Approximate values from a learned model (not first-principles results):

When BaGa2GeTe5 in Pm, no. 6 is calculated with ML-DFT-HSE06, the estimated band-gap energy is 0.84 eV.
We ran an ML model of an optimally tuned hybrid with spin-orbit coupling on Cu3HfO5 in C2 and found that its estimated band-gap energy is 2.50 eV.
When Y3InSe6 in Cmc21 is calculated with ML-DD-r2SCANH, the estimated band-gap energy is 2.65 eV.
We ran ML-DFT-HSE06 on AgSc(SO4)2 in C2/m and found that its estimated band-gap energy is 5.24 eV.
When ordered Cd0.25Hg0.75S in I4/mmm, no. 139 is calculated with ML-DFT-HSE06, the estimated band-gap energy is 0.00 eV.
We ran ML-DFT-HSE06 on LaY3TeAs2S8 in P-31m, no. 162 and found that its estimated band-gap energy is 1.69 eV.
When CeNH in F-43m is calculated with ML-DFT-HSE06, the estimated band-gap energy is 2.40 eV.
We ran ML-HSEsol on Mg3Zn8BeS12 in P1, no. 1 and found that its estimated band-gap energy is 3.79 eV.
We ran ML-DFT-HSE06 on KPu6P16Ru in Pmm2, no. 25 and found that its estimated band-gap energy is 0.00 eV.
We ran ML-DFT-HSE06 on Fe4Ir3Al in P2_1/m, no. 11 and found that its estimated band-gap energy is 0.00 eV.
When Zr2Pd3 in C2/c, no. 15 is calculated with ML-DFT-HSE06, the estimated band-gap energy is 0.00 eV.
We ran ML-DFT-HSE06 on Pa3GaSBr12F4 in I4/m and found that its estimated band-gap energy is 2.81 eV.
When BrF5 in Pnma, no. 62 is calculated with ML-DFT-HSE06, the estimated band-gap energy is 5.75 eV.
When Bi2As2O7F2 in P1, no. 1 is calculated with ML-DFT-HSE06, the estimated band-gap energy is 4.89 eV.
When LiMgAlP2 in P21/c is calculated with ML-DD-RSH-CAM with spin-orbit coupling, the estimated band-gap energy is 2.43 eV.
When La2Pr4Y4AgTe9 in I4/mcm, no. 140 is calculated with ML-DFT-HSE06 (remark: 4f levels left out), the estimated band-gap energy is 0.00 eV.
We ran ML-DFT-HSE06 on Y2Al3Tl6CoO18 in R-3, no. 148 and found that its estimated band-gap energy is 2.11 eV.
We ran ML-DFT-HSE06 on PdFeRuAl in C2/c, no. 15 and found that its estimated band-gap energy is 0.00 eV.
When TlAuF6 in P4_12_12, no. 92 is calculated with ML-DFT-HSE06, the estimated band-gap energy is 3.46 eV.
We ran ML-DFT-HSE06 on Ag2CeSe3 in C2/m, no. 12 and found that its estimated band-gap energy is 1.21 eV.
When La5RhS4 in I4/mmm, no. 139 is calculated with ML-DFT-HSE06, the estimated band-gap energy is 0.00 eV.
We ran ML-GW (G0W0 from r2SCAN) on Y6In3SnTe16Ir2 in Im-3 and found that its estimated band-gap energy is 0.60 eV.
When Ca7Mg4CdO12 in P3m1 is calculated with ML-PBE0, the estimated band-gap energy is 5.38 eV.
When Rb4Ce2Si3O12 in Pbcm, no. 57 is calculated with ML-evGW0, the estimated band-gap energy is 5.27 eV.